Output of a DFT surrogate for real and hypothetical materials

Compound	Symmetry	Case	Method	Thermal-conductivity-weighted median phonon group velocity [km s⁻¹]
Cs₄Al₂Hg₃Te₆Se₂	P1	absolute temperature 300 K	ML-r²SCAN+rVV10	1.072